Estimated by a model fitted to DFT

HfSiO$_4$ (I4$_1$/amd), pair made of P incorporated on the O sublattice and an interstitial Na atom / surrogate hybrid DFT (HSE06) (remark: shallow levels aren't counted) / transition level above valence band (+4/+2) 1.68 eV
ZnGaInO$_4$ (P2/m), pair made of Sr incorporated on the Ga sublattice and Sr incorporated on the In sublattice, alloy with ordered site occupancy / ML-predicted hybrid DFT (HSE06) (remark: shallow levels aren't counted) / transition level above valence band (+1/0) 0.4 eV
ZrO$_2$ (P2$_1$/c), vacancy-assisted diffusion of substitutional C on Zr sites, monoclinic, net charge -4 / estimated DFT (r2SCAN) / migration barrier 3.51 eV
monoclinic HfO$_2$ (P2$_1$/c), pair made of Mn incorporated on the Hf sublattice and Y incorporated on the Hf sublattice / ML-estimated hybrid DFT (HSE06) (remark: shallow levels aren't counted) / transition level above valence band (-2/-3) 3.15 eV
h-BN (P6$_3$/mmc), pair made of Na incorporated on the B sublattice and Ti incorporated on the B sublattice / ML-predicted hybrid DFT (HSE06) / binding energy (positive if they attract) (Na_B(-2) + Ti_B(0) → Na_B–Ti_B(-2)) 0.9 eV
β-Ga$_2$O$_3$, pair made of Be incorporated on the Ga sublattice and Sc incorporated on the Ga sublattice / ML-estimated hybrid DFT (HSE06) / binding energy (positive if they attract) (Fermi level at the conduction band's bottom) 0.11 eV
C (Fd$\bar{3}$m), pair made of a substitutional Mg impurity and an interstitial vanadium atom / ML-predicted hybrid DFT (HSE06) / binding energy (positive if they attract) (Mg_C(0) + vanadium_i(+1) → Mg_C–vanadium_i(+1)) 4.96 eV
wurtzite GaN (P63mc), Fe on Ga's site next to Re on Ga's site / ML-hybrid DFT (HSE06) (remark: shallow levels aren't counted) / transition level above valence band (+2/+1) 1.34 eV
alpha-Al$_2$O$_3$ (R$\bar{3}$c), pair made of Sc incorporated on the Al sublattice and an interstitial vanadium atom / estimated hybrid DFT (HSE06) (remark: shallow levels aren't counted) / transition level above valence band (-1/-2) 7.8 eV
zinc-blende ZnTe, pair made of Al incorporated on the Zn sublattice and an interstitial Cu atom / ML-estimated hybrid DFT (HSE06) (remark: shallow levels aren't counted) / transition level above valence band (+2/0) 1.51 eV
cubic Sc$_2$O$_3$ (Ia$\bar{3}$), pair made of P incorporated on the O sublattice and a Sc vacancy defect / estimated hybrid DFT (HSE06) / binding energy (positive if they attract) (P_O(+5) + v_Sc(-1) → P_O–v_Sc(+4)) 7.26 eV
2H-MoS2 (P63/mmc), In on Mo's site next to Ti on Mo's site / surrogate hybrid DFT (HSE06) (remark: shallow levels aren't counted) / transition level above valence band (-2/-3) 0.98 eV
α-quartz SiO$_2$, pair made of Y incorporated on the Si sublattice and an interstitial Li atom / ML-predicted hybrid DFT (HSE06) / binding energy (positive if they attract) (Fermi level at mid-gap) 1.51 eV
CdTe (F-43m), W migration by the interstitial mechanism, zinc-blende, charge 0 / surrogate DFT (r2SCAN) / migration barrier 0.92 eV
Al (Fm-3m), Na migration by the vacancy mechanism, fcc, on Al's site, paired with a vacancy of Al / ML-predicted DFT (r2SCAN) / migration barrier 1.15 eV
diamond cubic Si, pair made of a substitutional Zn impurity and an interstitial K atom / surrogate hybrid DFT (HSE06) / binding energy (positive if they attract) (Fermi level at the valence band's top) 0.5 eV
ZnS (F$\bar{4}$3m), diffusion of interstitial Re, zinc-blende, doubly positive / surrogate hybrid DFT (HSE06) / migration barrier 0.96 eV
cubic BAs (F-43m), Be on B's site next to Sb on B's site / ML-predicted hybrid DFT (HSE06) (remark: shallow levels aren't counted) / transition level above valence band (+1/0) 1.45 eV
GaSb (F$\bar{4}$3m), vacancy-assisted diffusion of substitutional Ba on Ga sites, zinc-blende, doubly positive / ML-estimated hybrid DFT (HSE06) / migration barrier 2.06 eV
wurtzite AlN, pair made of Sn incorporated on the Al sublattice and Te incorporated on the N sublattice / estimated hybrid DFT (HSE06) / binding energy (positive if they attract) (Sn_Al(-1) + Te_N(0) → Sn_Al–Te_N(-1)) 1.34 eV
WSe$_2$ (P6$_3$/mmc), diffusion of interstitial Ta, bulk 2H, singly positive / ML-estimated DFT (r2SCAN) / migration barrier 1.52 eV
ZrHfO$_4$ (Pc), pair made of La incorporated on the Zr sublattice and Mn incorporated on the Hf sublattice, alloy with ordered site occupancy / estimated hybrid DFT (HSE06) / binding energy (positive if they attract) (La_Zr(0) + Mn_Hf(+2) → La_Zr–Mn_Hf(+2)) 0.58 eV
SiC (F$\bar{4}$3m), vacancy-assisted diffusion of substitutional As on C sites, 3C, singly positive / ML-predicted DFT (r2SCAN) / migration barrier 5.7 eV
WS$_2$ (P6$_3$/mmc), diffusion of interstitial P, bulk 2H, singly positive / ML-DFT (r2SCAN) / migration barrier 1.01 eV